Estimated by a model fitted to DFT

a trigonal Co2AlSi2(0001)/4H-CdBr2(0001) stack was studied in surrogate r2SCAN+rVV10 (remark: this method failed a lab check: work of separation), where its work of separation W_sep equals 0.26 J/m^2. Fd-3m LiGa(111) on R-3 SbI3(0001) was studied in surrogate r2SCAN+rVV10 (remark: this method failed a lab check: work of separation), where its work of separation W_sep equals 0.57 J/m^2. Within surrogate r2SCAN+rVV10, a cubic Ir(100)/orthorhombic Ni2Ge(001) stack is found to have a work of separation W_sep of 4.56 J/m^2. Within surrogate r2SCAN+rVV10, a trigonal IrGe4(10-11)/cubic KCl(100) stack (remark: this method failed a lab check: work of separation) is found to have a work of separation W_sep of 0.32 J/m^2. Within surrogate r2SCAN+rVV10, Fm-3m Ir(110) on Pnma Bi2S3(100) (remark: this method failed a lab check: work of separation) is found to have a work of separation W_sep of 2.42 J/m^2. a cubic Laves phase ZrW2(110)/β-Ta2N(10-10) stack was studied in surrogate r2SCAN+rVV10, where its work of separation W_sep equals 4.79 J/m^2. Within surrogate r2SCAN+rVV10, anti-CdI2-structured Nb2C(01−11) with an Au(001) overlayer (remark: this method has passed no lab check, and failed one on pairs that react) is found to have a work of separation W_sep of 3.32 J/m^2. a cubic ZrC(100)/α-MoGe2(001) stack was studied in surrogate r2SCAN+rVV10, where its work of separation W_sep equals 2.64 J/m^2. an orthorhombic TiSi(001)/scheelite CaWO4(112) stack was studied in surrogate r2SCAN+rVV10 (remark: this method failed a lab check: work of separation), where its work of separation W_sep equals 1.21 J/m^2. Within surrogate r2SCAN+rVV10, a hexagonal TaS2(0001)/cubic LuMg(110) stack is found to have a work of separation W_sep of 2.75 J/m^2. a tetragonal WO3(001)/cubic LaN(100) stack was studied in surrogate r2SCAN+rVV10, where its work of separation W_sep equals 1.15 J/m^2. a tetragonal BaAu2O4(100)/orthorhombic Ba2ZnAs2(010) stack was studied in surrogate r2SCAN+rVV10, where its work of separation W_sep equals 1.79 J/m^2. R-3m Ca2Pt3O8(0001) on F-43m BP(111)B was studied in surrogate r2SCAN+rVV10, where its work of separation W_sep equals 2.33 J/m^2. a face-centered cubic Ag(111)/cubic CuCl(111)A stack was studied in surrogate r2SCAN+rVV10 (remark: this method failed a lab check: work of separation), where its work of separation W_sep equals 0.51 J/m^2. Within surrogate r2SCAN+rVV10, a cubic antiperovskite Ca3PN(100)/trigonal CdAs2O6(10-10) stack is found to have a work of separation W_sep of 2.42 J/m^2. an α-W(111)/bcc Nb(100) stack was studied in surrogate r2SCAN+rVV10, where its work of separation W_sep equals 5.25 J/m^2. a tetragonal FePt(100)/hexagonal Nb2AlC(0001) stack was studied in surrogate r2SCAN+rVV10, where its work of separation W_sep equals 5.42 J/m^2. Within surrogate r2SCAN+rVV10, a hexagonal Ti(0001)/γ′-Cu3Al(100) stack is found to have a work of separation W_sep of 3.94 J/m^2. a cubic NiMnSb(100)/rhombohedral KNdTe2(10-14) stack was studied in surrogate r2SCAN+rVV10 (remark: this method failed a lab check: work of separation), where its work of separation W_sep equals 1.18 J/m^2. a hexagonal HfB2(10-11)/tetragonal HfO2(100) stack was studied in surrogate r2SCAN+rVV10 (remark: this method failed a lab check: work of separation), where its work of separation W_sep equals 1.99 J/m^2. Within surrogate r2SCAN+rVV10, a cubic FeNi3(100)/orthorhombic Cs2S3(010) stack (remark: this method failed a lab check: work of separation) is found to have a work of separation W_sep of 1.08 J/m^2. wurtzite-structured AlN(11−20) with an Al(001) overlayer was studied in surrogate r2SCAN+rVV10 (remark: this method failed its lab check), where its work of separation W_sep equals 1.98 J/m^2. C2/m TaTe2(20-1) on P-6m2 MoP(0001) was studied in surrogate r2SCAN+rVV10, where its work of separation W_sep equals 2.2 J/m^2. Within surrogate r2SCAN+rVV10, Pmmn Cu3Al(100) on F-43m CuCl(110) (remark: this method failed a lab check: work of separation) is found to have a work of separation W_sep of 1.13 J/m^2. a cubic TiIr3(100)/cubic TmMg(100) stack was studied in surrogate r2SCAN+rVV10, where its work of separation W_sep equals 4.73 J/m^2. Within surrogate r2SCAN+rVV10, a tetragonal FePt(101)/α-Ta(111) stack is found to have a work of separation W_sep of 4.42 J/m^2. Within surrogate r2SCAN+rVV10, an α-Th(111)/α-V3S(101) stack is found to have a work of separation W_sep of 2.84 J/m^2. Within surrogate r2SCAN+rVV10, C2/m Nb2Se(100) on Fm-3m CeO2(110) (remark: this method failed a lab check: work of separation) is found to have a work of separation W_sep of 1.96 J/m^2. Within surrogate r2SCAN+rVV10, Mg-terminated aluminium diboride-structured MgB2(0001) with a Sb(0001) overlayer (remark: this method has passed no lab check, and failed one on pairs that react) is found to have a work of separation W_sep of 0.93 J/m^2. Within surrogate r2SCAN+rVV10, a stannite Cu2CdGeTe4(001)/cubic ZnSe2(100) stack is found to have a work of separation W_sep of 0.5 J/m^2. Within surrogate r2SCAN+rVV10, an orthorhombic Sr2Nb2O7(010)/tetragonal Sr3Ti2O7(001) stack is found to have a work of separation W_sep of 1.02 J/m^2. Within surrogate r2SCAN+rVV10, a hexagonal Mg(10-10)/tetragonal W2B(211) stack is found to have a work of separation W_sep of 2.93 J/m^2.